PbF1.95I0.05 datasheet
ML-estimated static dielectric constant (typ.): 23.5
The ML-estimated static relative permittivity of CsMgNaO2 is on the order of 11.
Using Rb2NO3F (space group Pnma, #62)? Its ML-estimated static dielectric constant is 4.65.
Key facts about Cl0.9Br0.1
• ML-estimated dielectric constant: 3.45
For AgSbGeO5, the room-temperature ML-estimated ε_0 is 10.7.